- (0 0 1) tetragonal ZrCuGeSb surface [P4/nmm]: an ML model of the study of adsorption in HSE06+D4 (starting from r2SCAN's structures) adsorption energy of H by HSE06+D4 -0.43 eV
- (01-12) rhombohedral Ti6N5 surface [R-3]: an ML model of the study of adsorption in HSE06+D4 (starting from r2SCAN's structures) adsorption energy of N by HSE06+D4 -2.96 eV
- YNi2Ge [P63/mmc], (10-10) surface: an ML model of the study of adsorption in HSE06+D4 (starting from r2SCAN's structures) adsorption energy of O by HSE06+D4 -2.13 eV
- (1 0 2) tetragonal HfNbN2 surface [P4/mmm]: ML-RPBE adsorption energy of OOH by RPBE 1.96 eV
- HfAgZn2 [Pnnm], (103) surface: ML-RPBE adsorption energy of H by RPBE -0.44 eV
- (20-21) hexagonal SrPd6Rh4 surface [P-6m2]: ML-DFT-r2SCAN adsorption energy of OOH by r2SCAN 2.58 eV
- (0 1 0) triclinic Rh3Co4As8P6 surface [P-1]: ML-DFT-r2SCAN adsorption energy of H by r2SCAN -0.39 eV
- BiHf2Te3 [Pc], (010) surface: ML-RPBE adsorption energy of O by RPBE -1.87 eV
- (1 1 0) cubic LiHf3N4 surface [I-43m]: ML-DFT-r2SCAN adsorption energy of CO by r2SCAN -1.49 eV
- (1 1 1) tetragonal Ti2AgCo3In2 surface [P-4m2]: ML-RPBE adsorption energy of O by RPBE -1.52 eV
- (1 1 0) cubic PdCu3 surface [Pm-3m]: ML-DFT-r2SCAN adsorption energy of H2O by r2SCAN -0.45 eV
- (21-30) hexagonal YMgGa surface [P-62m]: ML-RPBE adsorption energy of C by RPBE 2.02 eV
- (-1 1 1) triclinic Ni7PdSn8 surface [P-1]: ML-RPBE adsorption energy of CO by RPBE -1.32 eV
- (2 0 1) monoclinic Mg2InGa7Pd surface [Cm]: ML-DFT-r2SCAN adsorption energy of H by r2SCAN 0.01 eV
- (2 1 1) tetragonal HfZr2Ge2 surface [P4/mbm]: ML-RPBE adsorption energy of N by RPBE -2.46 eV
- (1 1 1) monoclinic HfTi4NbZn4 surface [C2/c]: ML-RPBE adsorption energy of H by RPBE -0.95 eV
- Ru9Zn7Sb8 [Fm-3m], (111) surface: ML-RPBE adsorption energy of S by RPBE -1.37 eV
- (3 1 0) tetragonal HfGaSi surface [I41/amd]: ML-DFT-r2SCAN adsorption energy of S by r2SCAN -2.19 eV
- (1 1 2) monoclinic Y3Pt7Si4 surface [C2/m]: ML-RPBE adsorption energy of N by RPBE -0.24 eV
- (1 0 0) tetragonal Mo4GeB4 surface [P-4m2]: an ML model of the study of adsorption in HSE06+D4 (starting from r2SCAN's structures) adsorption energy of H by HSE06+D4 -0.81 eV
- (0 0 1) tetragonal ZrSb surface [P4/nmm]: an ML model of the study of adsorption in HSE06+D4 (starting from r2SCAN's structures) adsorption energy of OH by HSE06+D4 -0.77 eV
- Fe3Ni [P42/mmc], (101) surface: ML-RPBE adsorption energy of N by RPBE -0.57 eV
- (1 1 1) monoclinic Li2Ba4(O2)5 surface [P21/c]: ML-RPBE adsorption energy of OH by RPBE 0.61 eV
- (0001) rhombohedral Be24CrCu7Ir2Pd14 surface [R3m]: an ML model of the study of adsorption in HSE06 (starting from r2SCAN's structures) adsorption energy of F by HSE06 -1.24 eV
- (1 0 0) tetragonal Sc3Zr4In surface [P4/mmm]: ML-RPBE adsorption energy of H by RPBE -0.90 eV
- (0 0 1) tetragonal CaTi4Au5 surface [P4/mmm]: ML-DFT-r2SCAN adsorption energy of N by r2SCAN -0.64 eV
- (1 2 0) orthorhombic NbZnCu3Ir surface [Pccm]: ML-DFT-r2SCAN adsorption energy of H by r2SCAN -0.77 eV
- (1 1 0) monoclinic Rh2InAs surface [P21/c]: ML-RPBE adsorption energy of H by RPBE -0.22 eV
- (1 0 0) orthorhombic WMnRhIr surface [Pmmm]: ML-RPBE adsorption energy of S by RPBE -2.42 eV
- (2 4 1) orthorhombic La3Sn10Pd2Rh5 surface [Cmm2]: ML-RPBE adsorption energy of H by RPBE -0.17 eV
- (1 0 1) tetragonal MgTa2SbN4 surface [P-42m]: ML-DFT-r2SCAN adsorption energy of Cl by r2SCAN -1.99 eV
- (0 1 1) orthorhombic HoBAl surface [Imma]: ML-DFT-r2SCAN adsorption energy of S by r2SCAN -3.31 eV